Meanwhile, the ML-estimated ΔH_f of MnTl₄Cl₆ is -1.26 eV/atom.

Meanwhile, the ML-estimated ΔH_f of ErNbS₄ is -1.67 eV/atom.